crystal & space group & case & method & remark & result \\
\hline
FeMg & P4/nmm & - & ML-r²SCAN & - & free-carrier plasma frequency 5.3 eV \\
amorphous Sc0.52Hf0.28La0.2O1.64 & - & - & ML-r2SCAN+rVV10 & a learned potential made the glass & mass density (ρ) 6.1 g cm⁻³ \\
P-3m1 Co2AlSi2(0001) on P-3m1 ZrSe2(0001) & - & - & ML-r2SCAN+rVV10 with HSE06 band edges & this method failed a lab check & n-type Schottky barrier height 0.1 eV \\
ZrPd2(013) & Pnma & - & ML-RPBE & - & ΔE_C (RPBE) 2.4 eV \\
OsAu2 & Cmcm & (100) surface & ML-r2SCAN+rVV10 & - & workfunction 5.1 eV \\
RhSb on GaN(000-1) & - & - & ML-r2SCAN with HSE06 band edges & this method failed a lab check & n-type Schottky barrier height 1.7 eV \\
Pbam Bi2Al4O9(010) on R-3m LiRhO2(0001) & - & - & ML-r2SCAN+rVV10 & this method failed a lab check & W_sep 0.8 J/m^2 \\
Mo & Pm-3n & dilute Rh solute & ML-r²SCAN & - & solution energy relative to the elemental solute -0.2 eV \\